Estimated by a model fitted to DFT

At the ML-r²SCAN+rVV10 level, Fm-3m Au(110) on I4/mmm NbGa3(101) shows an ideal work of separation of 2.73 J/m².